ML-r2SCAN+U gives Ba4In3O10 [Cmce, #64] an electron effective mass along [001] of 8.8 mₑ.

ML-r²SCAN gives Ni2Ag4Ge9S9 [R-3, #148] an electron effective mass along [001] of 1.05 mₑ.

ML-r²SCAN gives K4Na3LiSi8 [P2_1/c, #14] an electron effective mass along [001] of 0.89 mₑ.

ML-r2SCAN+rVV10 predicts that La2CoTiS5 [P2_1/c, #14] has an electron effective mass along [001] of 1.85 mₑ.

ML-r²SCAN predicts that NbAs2N3O3 [R-3] has an electron effective mass along [001] of 3.0 mₑ.

ML-r²SCAN gives K2BaMo2O8 [R-3m, #166] an electron effective mass along [001] of 5.0 mₑ.

ML-r2SCAN+rVV10 predicts that RbCuMgGeS4 [I-4, #82] has an electron effective mass along [001] of 0.53 mₑ.

ML-r2SCAN+rVV10 predicts that Pb4H7GaO8 [Ibam, #72] has an electron effective mass along [001] of 0.75 mₑ.

ML-r2SCAN+U predicts that CaMnO2 [Pmmn, #59] has an electron effective mass along [001] of 0.43 mₑ.

ML-r2SCAN+rVV10 predicts that C12H8Br2RuN4 [Pnnm, #58] has an electron effective mass along [001] of 2.34 mₑ.

ML-r2SCAN+rVV10 gives AlGeTe3 [R-3, #148] an electron effective mass along [001] of 0.81 mₑ.

ML-r²SCAN gives Nd2HfSe5 [P6_3cm, #185] an electron effective mass along [001] of 0.58 mₑ.